Formula; Space group; Case; Method; Result
monoclinic C8H12N2CrO4S2; P21, monoclinic; -; ML-r²SCAN+rVV10; logarithmic volume derivative of the magnetic moment 0.1
C26H26Cl4Bi2W; P-1; -; ML-r²SCAN+rVV10; estimated direct band gap 1.3 eV
Tb2Hf4ZrFeRh3; P-4m2; -; ML-GGA-PBEsol; elastic modulus (E) 103 GPa
CaAuIn2; I4/mmm; -; ML-r²SCAN; solar absorptance αs (opaque) 22 %
Zn3P2 (100) [P42/nmc] grown on WSe2 (0001) [P63/mmc], coincidence cell 2; -; -; ML-r²SCAN+rVV10; interface dipole Δ 0.4 eV
triclinic C28H20Ga4O10; P-1, triclinic; -; ML-r²SCAN+rVV10; valence band DOS mass 10 m₀
TaGe5Te12; C2/m; -; ML-r²SCAN+rVV10; ħω_p (max) 2.6 eV
NaCa4B3N6; Im-3m; -; ML-r²SCAN; estimated hydrostatic deformation potential of the lowest direct gap (dE/d ln V) -4.2 eV
rhombohedral BaZn(CO3)2; R3, rhombohedral; -; ML-r²SCAN+rVV10; conduction-band density-of-states effective mass 1.0 m₀
tetragonal CuTa7; P4/mmm, tetragonal; -; ML-r²SCAN+rVV10; density 16 g/cm³
I2O3; P21/c; (100) surface; ML-r²SCAN+rVV10; estimated Eg,surf 2.1 eV
hexagonal CaNi4Cu; P-6m2, hexagonal; -; ML-r²SCAN; second-order elastic constant C12 93 GPa